Formula & Space group & Method & Plasma frequency [eV] \\
\hline
TiNi2OsPt7 & P-6m2 & ML-r2SCAN meta-GGA & 3.62 \\
Hf3Rh4Cu & Pmmm & ML-r2SCAN meta-GGA & 3.99 \\
intermetallic SrNi$_{2}$Ag$_{2}$ & P4/nmm, #129 & ML-r2SCAN meta-GGA & 3.67 \\
Mg$_{2}$OAg$_{2}$ & Cmmm, #65 & ML-r2SCAN meta-GGA & 5.73 \\
intermetallic TiInAl$_{2}$ & I4/mmm, #139 & ML-r2SCAN meta-GGA & 3.85 \\
intermetallic CrNi$_{6}$Zn$_{5}$ & Cmmm, #65 & ML-r2SCAN meta-GGA & 2.96 \\
intermetallic Co$_{5}$Ga$_{6}$ & Cmcm, #63 & ML-r2SCAN meta-GGA & 2.76 \\
SrNbRuAl2 & I-4m2 & ML-r2SCAN meta-GGA & 3.12 \\
intermetallic Y$_{2}$Ni$_{2}$Ga & Cmmm, #65 & ML-r2SCAN meta-GGA & 4.43 \\
Y4MgFe & C2/m & ML-r2SCAN meta-GGA & 1.91 \\
intermetallic MoPt$_{4}$Ir & C2/m, #12 & ML-r2SCAN meta-GGA & 5.08 \\
LaCa2 & Fd-3m & ML-r2SCAN meta-GGA & 1.97 \\